Machine-learning estimates, not calculations

ferroelectric orthorhombic HfO2, Ni_i interstitial beside an extra, interstitial hydrogen atom by ML-predicted HSE06 (remark: shallow levels aren't counted) → +3/+2 thermodynamic level (from VBM) 2.26 eV
α-Al2O3, nearest-neighbour pair of interstitial O and C occupying one O site by estimated HSE06 (remark: shallow levels aren't counted) → transition level above valence band (+4/+3) 1.75 eV
monoclinic ZrO2, interstitial C as a nearest neighbour of the Sc-on-Zr substitution by estimated HSE06 (remark: shallow levels aren't counted) → energy of the -2/-3 transition above the valence band top 3.88 eV
diamond cubic Si, Cr occupying one Si site adjacent to substitutional Ge on the Si site by surrogate HSE06 (remark: shallow levels aren't counted) → (+2/+1) level measured from the valence band maximum 0.16 eV
beta-Si3N4, P_Si-Sc_Si complex by ML-predicted HSE06 (remark: shallow levels aren't counted) → thermodynamic 0/-2 level above the valence band 4.47 eV